Rough figures, taken from calculations and perturbed at random

approximate HSE06 gives S on O's site next to Zn on Ga's site in beta-Ga2O3 (space group C2/m) an association energy (positive if bound) for S_O^0 + Zn_Ga^-1 ⇌ (S_O–Zn_Ga)^-1 of 0.02 eV.
approximate HSE06 predicts that Al on Zn's site next to Al on Zn's site in InGaZnO4 (space group P2/m) (an ordered alloy) has an association energy (positive if bound) for Al_Zn^+1 + Al_Zn^+1 ⇌ (Al_Zn–Al_Zn)^+2 of -0.21 eV.
approximate HSE06 gives Sb_Si–O_i in diamond cubic elemental silicon an association energy (positive if bound) for E_F at midgap of 0.27 eV.
approximate HSE06 gives H_i–H_i in hafnium zirconate (HfZrO4) (space group Pc) (an ordered alloy) an association energy (positive if bound) for E_F at the CBM of 0.01 eV.
approximate HSE06 predicts that v_Al–H_i in alpha-aluminum(III) oxide (space group R-3c) (remark: the host may rearrange around v_Al–H_i(+2); v_Al(+3) can rearrange into a lower defect; the host may rearrange around v_Al(+3); v_Al can rearrange into a lower defect) has an association energy (positive if bound) for E_F at the VBM of 0.47 eV.
approximate HSE06 gives F_C–v_C in 4H-carborundum an association energy (positive if bound) for F_C^+1 + v_C^0 ⇌ (F_C–v_C)^+1 of 1.45 eV.
approximate HSE06 gives Cu_Ga–v_As in ZB gallium monoarsenide (remark: the host may rearrange around Cu_Ga–v_As(-3); v_As can rearrange into a lower defect) an association energy (positive if bound) for E_F at the CBM of 0.25 eV.
approximate HSE06 predicts that Hf_Si–Li_i in low quartz (silicon(IV) oxide) (remark: the host may rearrange around Hf_Si–Li_i(-1); the host may rearrange around Li_i(-1)) has an association energy (positive if bound) for Hf_Si^0 + Li_i^-1 ⇌ (Hf_Si–Li_i)^-1 of 1.27 eV.